ML estimates for real and hypothetical materials:

Q: What does ML-r2SCAN give for largely disordered LuZn on amorphous ZrO2 (remark: a learned potential made the glass)?
A: The unrelaxed work of separation is 4.37 J/m².

Q: What does ML-r²SCAN+rVV10 give for non-crystalline hafnium titanium zirconium oxide (Hf0.5Ti0.33Zr0.17O2) (remark: a learned potential made the glass)?
A: The Young's modulus is 139 GPa.

Q: What does ML-r²SCAN+rVV10 give for OsP2(101) [Pnnm]/YFeO3(001) [Pnma] (remark: this method failed a lab check)?
A: The work of separation is 2.15 J/m².

Task: estimate the ML-r²SCAN with HSE06 band edges result for RhO2 deposited on O-terminated diamond(001) (remark: this method failed a lab check).
Answer: electron barrier 3.05 eV

Task: estimate the ML-r2SCAN result for intermetallic Pt5ZnSn (112) (space group P4/mmm).
Answer: work function 5.10 eV

Q: What does ML-r2SCAN give for Zr5Ti2In2GeN3 (space group P4/mmm)?
A: The predicted band gap is 0.00 eV.

Q: What does ML-r2SCAN give for calcium tin oxide (Ca9Sn3O2) (space group P-3m1)?
A: The formation energy is -1.45 eV per atom.

Q: What does ML-r²SCAN+rVV10 give for amorphous Si73Al22Co5 oxide (remark: a learned potential made the glass)?
A: The Young's modulus is 73 GPa.

Task: estimate the ML-r²SCAN+rVV10 with HSE06 band edges result for the LiGa(111) [Fd-3m]/Na2Te(111) [Fm-3m] interface (remark: this method failed a lab check).
Answer: electron barrier 0.72 eV

Q: What does ML-r2SCAN give for the (113) surface of VZrNi6 (space group P4/mmm)?
A: The surface energy is 2.34 J/m².

Q: What does ML-r2SCAN give for the V–Hf exchange defect in hafnium niobium vanadium carbide (HfNb16V2C3) (space group P-1) (charge: 0)?
A: The energy to exchange two nearby atoms is -0.18 eV.

Task: estimate the ML-r²SCAN with HSE06 band edges result for TiPt3 deposited on N-terminated diamond(001) (remark: this method failed a lab check).
Answer: electron barrier 3.48 eV

Task: estimate the ML-r2SCAN result for a dilute Au impurity in Zr (space group Fm-3m).
Answer: heat of solution from its element -0.95 eV

Task: estimate the ML-r2SCAN result for non-crystalline La–B–H (61 at.% La, 3 at.% B and 36 at.% H, mass density 2.000 g cm⁻³) (remark: a learned potential made the glass).
Answer: static dielectric constant 16.8

Task: estimate the ML-r²SCAN+rVV10 result for Pt(111) [Fm-3m]/MgO(100) [Fm-3m] (remark: this method failed a lab check).
Answer: work of separation 1.01 J/m²

Task: estimate the ML-r2SCAN result for MgTiN2 (space group I41/amd).
Answer: shear modulus 176 GPa